Output of a DFT surrogate for known or invented materials.

When Eu3Mg9Nb15Sn2(0001) [P-6m2] is calculated with ML-DFT-r2SCAN, the surface energy is 1.0 J/m^2. When Sr12Ti3Pb3O11 [C2/c] (evaluated at temperature T = 300 K) is calculated with ML-DFT-r2SCAN, the isotopically pure lattice thermal conductivity is 1.6 W/mK. When the V4As3/ZnO (000-1) interface is calculated with ML-DFT-r2SCAN, the interfacial energy per unit area (γ_int) is 0.3 J/m^2. When Rb2CaSe2 [Ibam] is calculated with ML-DFT-HSE06, the predicted band-gap energy is 3.1 eV.